Estimated by a model fitted to DFT

4H-SiC [P63mc], vanadium (V, which isn't a vacancy) on C's site next to a vacancy of C by estimated HSE06 → binding energy Eb (energy released on pairing) for (vanadium_C-V_C)³⁺ from vanadium_C⁺ + V_C²⁺ 0.14 eV
silicon, nearest-neighbour pair of the Co interstitial and one O atom in an interstitial position by ML-HSE06 → E_B (neutral) 0.39 eV
alpha-quartz SiO2, C on O's site next to Cu on Si's site by ML-HSE06 → pair binding energy at total charge +2 7.84 eV
monoclinic HfO2, niobium on the hafnium site next to a Cu_i interstitial by ML-estimated HSE06 → binding energy for E_F pinned at the conduction band's bottom 0.2 eV